# Machine-learning estimates for known or invented materials (not first-principles results)

According to ML-r2SCAN with HSE06 band edges, a vanadium-on-Mo substitution in tetragonal CaMoO4 in I41/a (remark: further charges may be stable) has a transition level above valence band (0/-1) of 1.56 eV.

According to ML-r2SCAN with HSE06 band edges, Pb vacancy in Ag2Li14Pb3O14 in Immm (remark: further charges may be stable) has a transition level above valence band (0/-1) of 0.86 eV.